Task: estimate the ML-r2SCAN+rVV10 result for Ca4 La6 N10 Sb3 (C2, #5).
Answer: unscreened plasma frequency 1.3 eV